Please note that all values here are machine-learned estimates of the indicated method's results, not actual calculations or measurements. Some random noise has been added.

The predicted neutral-state binding energy for a pair of adjacent defects in Ge (Fd-3m) comprising an extra Ag atom between lattice sites and one Cr atom in an interstitial position, using estimated HSE06, is 0.72 eV.
Estimated HSE06 puts the pair binding energy for one Te atom in place of a host Si atom adjacent to Zn on the Si sublattice in Si (Fd-3m) (remark: all defects neutral) at 2.8 eV.
Note on a complex of the Ag_i defect and substitutional Li on the Si site at nearest-neighbour separation in silicon: neutral complex binding energy with estimated HSE06 is about 3.8 eV.
The estimated HSE06 result for the interstitial detachment energy (cost of moving the added interstitial far from the cluster, all species neutral) of a single Zn interstitial bound to the vacancy-centred Al2V cluster in Si is 3.23 eV.
The estimated HSE06 defect-pair binding energy for silicon containing Pt substituting for Si and substitutional Ca on the Si site as nearest neighbours (remark: all defects neutral) is about 1.41 eV.
The short answer is that the estimated HSE06 pair binding strength (energy by which the neutral pair lies below its separate neutral constituents) for a complex of the Cd-on-Si substitution and a single Al interstitial at nearest-neighbour separation in silicon is 2.1 eV.
The entry for the nearest-neighbour configuration of interstitial S and the Sc_i defect in Si (Fd-3m) records the estimated HSE06 neutral-pair binding energy as 1.87 eV.
Evaluating the neutral-state binding energy for an interstitial Mn atom and an interstitial Cu atom side by side in Ge (Fd-3m) with estimated HSE06 gives about 0.8 eV.
If you need the incremental binding energy (separate cluster and interstitial minus the combined complex, all neutral) for the complex formed when one Nb atom in an interstitial position joins the SV cluster in Ge (Fd-3m), estimated HSE06 gives about 2.6 eV.
Next is the nearest-neighbour pair of Be substituting for Ge and substitutional C on the Ge site in Ge, where estimated HSE06 puts the pair binding energy (neutral charge states, negative if unbound) at 0.25 eV.
The short answer is that the estimated HSE06 attachment energy (one extra neutral interstitial joining a neutral cluster, positive if bound) for the defect in silicon made by adding interstitial Ti to a vacancy decorated with four C on adjacent substitutional sites is 3.8 eV.
Next is one Zr atom in place of a host Ge atom and interstitial vanadium side by side in Ge (Fd-3m), where estimated HSE06 puts the neutral binding energy (referenced to the two isolated neutral defects, positive if pairing is favoured) at 1.7 eV.
Estimated complex binding energy (sum of the two neutral formation energies minus that of the neutral pair) for a single Pd interstitial immediately neighbouring the Sn_Si substitutional defect in Si (estimated HSE06): about 0.1 eV.
When a single Ag interstitial attached to a vacancy decorated with two Te on adjacent substitutional sites in Si (remark: all defects neutral) is treated with estimated HSE06, the interstitial trapping energy is 3.0 eV.
Q: What is the estimated HSE06 binding energy (cost of moving the two defects far apart, all species neutral) for a single Zn interstitial and a single Ag interstitial on neighbouring sites in SiGe? A: 0.63 eV.
The estimated HSE06 result for the binding energy (energy released when two neutral defects form a neutral pair) of O at a site normally held by Si directly beside Co on the Ge sublattice in SiGe (F-43m) is about 1.6 eV.
We report the estimated HSE06 pairing energy (isolated neutral defects minus neutral pair, positive if bound) for a single Co interstitial paired with Cu occupying one Si site at nearest-neighbour distance in Si (Fd-3m) as 1.8 eV.
